CoAsP(10-2) surface (space group P21, #4) by ML-r2SCAN => VBM depth below vacuum 5.26 eV
K12Ti11RuS30 (space group P1, #1) by ML-r2SCAN => E_f -1.52 eV per atom
La4SnP2Te (space group I-4m2, #119) by ML-r2SCAN+rVV10 => ωp 1.45 eV
ordered Zn0.5Mg0.5O(11-20) surface (space group R3m, #160) by ML-r2SCAN => VBM depth below vacuum 5.73 eV
bilayer PtTe by ML-r2SCAN+rVV10 (remark: this method failed a lab check) => work of adhesion (Wad) 0.712 J m-2
NiCu7O8 (space group Cm, #8), one nickel and one copper atom with their lattice sites swapped, charge: 0 by ML-r2SCAN => formation energy of a pair of neighbouring anti-site defects 0.13 eV
Rb2Se (space group Fm-3m), (100) surface by ML-r2SCAN+rVV10 => surface energy γ 0.26 J m-2
glassy tantalum silicon yttrium scandium oxynitride (Si/(Ta+Si+Y+Sc) = 0.38, Y/(Ta+Si+Y+Sc) = 0.08, Sc/(Ta+Si+Y+Sc) = 0.04, N/(N+O) = 0.09) by ML-r2SCAN (remark: a learned potential made the glass) => E_form -2.84 eV per atom